- Ti3Cr8Sr (P3m1): ML-DFT (r2SCAN) binding energy per atom relative to free atoms (SOC included) 3.4 eV atom⁻¹
- AuInTe2 (P-1): ML-r2SCAN+rVV10 binding energy per atom relative to free atoms (SOC included) 2.9 eV atom⁻¹